Within ML-DFT-r2SCAN, Ag2S5 [P1] is found to have an average phonon frequency of 191 1/cm.

Within ML-DFT-r2SCAN, AsSiV [P21/c] is found to have an average phonon frequency of 254 1/cm.

Within ML-DFT-r2SCAN, CTiZr [Imma] is found to have an average phonon frequency of 339 1/cm.

Within ML-DFT-r2SCAN, Bi2O10SeTe2 [C2/c] is found to have an average phonon frequency of 332 1/cm.

Mg2In3 [R-3m] was studied in ML-DFT-r2SCAN, where its average phonon frequency equals 115 1/cm.

Within ML-DFT-r2SCAN, ClOSb [Pnma] is found to have an average phonon frequency of 233 1/cm.

AsBBa3O3 [P63/mmc] was studied in ML-r2SCAN+rVV10, where its average phonon frequency equals 314 1/cm.

B6C3N2 [R-3m] was studied in ML-DFT-r2SCAN, where its average phonon frequency equals 799 1/cm.

Within ML-DFT-r2SCAN, CaSe [P63/mmc] is found to have an average phonon frequency of 152 1/cm.

Within ML-r2SCAN+rVV10, BaCuS3 [P21] is found to have an average phonon frequency of 182 1/cm.

Within ML-DFT-r2SCAN, Bi6O8Se [R-3] is found to have an average phonon frequency of 234 1/cm.

Within ML-DFT-r2SCAN, AcS6Tb3 [P21/m] is found to have an average phonon frequency of 177 1/cm.

Within ML-r2SCAN+rVV10, CsHNNa [P3m1] is found to have an average phonon frequency of 458 1/cm.

NdSc3S4O2 [P21/c] was studied in ML-DFT-r2SCAN, where its average phonon frequency equals 258 1/cm.

BaNiO6SSr [I4/mmm] was studied in ML-DFT-r2SCAN, where its average phonon frequency equals 374 1/cm.

Within ML-DFT-r2SCAN, Ga2O4Sn [Ama2] is found to have an average phonon frequency of 343 1/cm.